Provenance: each value below was estimated by a machine-learned model emulating the named method, and none was calculated or measured. Some random noise has been added.

Going by ML-estimated r²SCAN, the interface segregation energy for Ga on the Si sublattice sitting between the lanthanum monogermanide film and the SiGe(110) surface (remark: an idealized interface) should be -0.9 eV.
The segregation energy (best interface site versus semiconductor bulk, negative values favour pile-up) that ML-estimated r²SCAN assigns to the S_i defect located at the silicon(001)/AuSn boundary (remark: an idealized interface) is about -4.0 eV.
The short answer is that the ML-estimated r²SCAN interface segregation energy (lowest-energy interface site minus semiconductor bulk site) for the erbium arsenide/germanium(110) interface with B substituting for Ge (remark: an idealized interface) is about -1.1 eV.
The ML-estimated r²SCAN value of the interface segregation energy (referenced to the dopant inside the semiconductor, negative if the best interface site attracts it) for a single Fe interstitial at the VRh/silicon(001) interface (remark: an idealized interface) is -2.7 eV.
The segregation energy (negative when the best interface site is more stable than a site inside the semiconductor) obtained with ML-estimated r²SCAN for Sb occupying one Si site where La5Si3 meets SiGe(001) (remark: an idealized interface) is -1.9 eV.
